Predictions of a model fitted to DFT for possibly hypothetical materials

ML-r²SCAN run on SrPbCdO₂Cl₂ (Cm) finished: effective mass of a hole (m*_h) = 2.49 m_e
ML-r2SCAN+U run on Sr₂CaNi₂IrO₆ (C2/m) finished: effective mass of a hole (m*_h) = 2.49 m_e
ML-r²SCAN run on K2NaRuF6 (P21/c) finished: effective mass of a hole (m*_h) = 25.6 m_e
ML-r2SCAN+rVV10 run on BaBTeS₂ (C2/c) finished: effective mass of a hole (m*_h) = 0.88 m_e
ML-r2SCAN+rVV10 run on Mo3H6Br2ClF3 (P21) finished: effective mass of a hole (m*_h) = 13.0 m_e
ML-r2SCAN+rVV10 run on Mg₃GaP₃ (Cmce) finished: effective mass of a hole (m*_h) = 0.70 m_e
ML-r²SCAN run on Sr5W3O16 (F-43m) finished: effective mass of a hole (m*_h) = 10.2 m_e
ML-r²SCAN run on Li₇AsN₄ (P4̄3m) finished: effective mass of a hole (m*_h) = 1.76 m_e